| formula | symmetry | system | method | ionization energy [eV] |
|---|---|---|---|---|
| orthorhombic Sr<sub>3</sub>SiSe<sub>5</sub> | Pnma, orthorhombic | (100) face, from the bulk band edges | ML-HSE | 4.91 |
| Mg2CdZnO4 | Pmn21 | (010) surface, from the bulk band edges | ML-r2SCAN+U | 6.43 |
| tetragonal NiF<sub>2</sub> | P4<sub>2</sub>/mnm, tetragonal | (110) face, from the bulk band edges | ML-HSE | 9.63 |
| HfV2O7 | C2 | (10-1) surface, from the bulk band edges | ML-HSE | 9.99 |
| Sr2Ni(SO3)3 | P-1 | (1-10) surface, from the bulk band edges | ML-r2SCAN+U | 6.34 |
| MoB2O6 | P1 | (011) surface, from the bulk band edges | ML-r2SCAN+U | 9.08 |
| monoclinic KAsO<sub>2</sub> | C2/c, monoclinic | (010) face, from the bulk band edges | ML-HSE | 5.04 |
| tetragonal Be<sub>4</sub>Sn<sub>3</sub>O<sub>10</sub> | I4/mmm, tetragonal | (001) face, from the bulk band edges | ML-HSE | 8.02 |
| GeIn2S4 | Pnma | (100) surface, from the bulk band edges | ML-HSE | 6.14 |
| monoclinic SrAl<sub>2</sub>As<sub>2</sub> | P2/m, monoclinic | (11-1) face, from the bulk band edges | ML-HSE | 3.61 |
| tetragonal WCs$_{2}$Br$_{2}$F$_{4}$ | I4/mmm | (114) facet, from the bulk band edges | ML-r2SCAN+U | 5.42 |
| orthorhombic BaCaSi<sub>2</sub>Se<sub>6</sub> | Pmc2<sub>1</sub>, orthorhombic | (010) face, from the bulk band edges | ML-HSE | 6.28 |